Values estimated by a neural network for real and hypothetical materials (not first-principles results).

ML-r2SCAN on a learned potential's paths predicts that V_P migration in hexagonal OP₂ in P6₂22, No. 180 (path: the easiest) has a migration energy barrier of 0.75 eV.